Surrogate-model predictions

According to ML-estimated r²SCAN+rVV10, tetragonal YSi2 (001)/PdSi (101) has a work per unit area to separate the interface into two free surfaces of 2.11 J/m^2. At the ML-estimated r²SCAN+rVV10 level, Fm-3m LaMg3(111) on Fm-3m ScSe(100) shows a work per unit area to separate the interface into two free surfaces of 0.98 J/m^2. According to ML-estimated r²SCAN+rVV10, InSe (0001) (P6_3/mmc)/GaF3 (10-14) has a work per unit area to separate the interface into two free surfaces of 0.32 J/m^2. At the ML-estimated r²SCAN+rVV10 level, TmAu (100)/NaYS2 (10-14) (remark: this method failed a lab check: work of separation) shows a work per unit area to separate the interface into two free surfaces of 1.13 J/m^2. According to ML-estimated r²SCAN+rVV10, Pm-3m SrZrO3(110) on I-42d CuGaTe2(110) has a work per unit area to separate the interface into two free surfaces of 1.15 J/m^2. At the ML-estimated r²SCAN+rVV10 level, Co2MnSi (110)/Ca3WO6 (010) (remark: this method failed a lab check: work of separation) shows a work per unit area to separate the interface into two free surfaces of 1.43 J/m^2. At the ML-estimated r²SCAN+rVV10 level, NiS (11-20)/PrOI (001) (remark: this method failed a lab check: work of separation) shows a work per unit area to separate the interface into two free surfaces of 0.3 J/m^2. At the ML-estimated r²SCAN+rVV10 level, Sr2ZnN2 (001)/MgO (100) shows a work per unit area to separate the interface into two free surfaces of 0.51 J/m^2. At the ML-estimated r²SCAN+rVV10 level, HgI2 (001)/Na3Sb (0001) shows a work per unit area to separate the interface into two free surfaces of 0.63 J/m^2. At the ML-estimated r²SCAN+rVV10 level, Pt (111) bonded to N-terminated antiperovskite-structured Ti3AlN (001) (remark: this method has passed no lab check, and failed one on pairs that react) shows a reversible work per unit area to separate the interface into two free surfaces of 4.47 J/m^2. According to ML-estimated r²SCAN+rVV10, Fm-3m Rh(100) on Fm-3m ZrC(100) has a work per unit area to separate the interface into two free surfaces of 3.56 J/m^2. At the ML-estimated r²SCAN+rVV10 level, Fd-3m Si(111) on P-3m1 MgI2(0001) shows a work per unit area to separate the interface into two free surfaces of 0.3 J/m^2.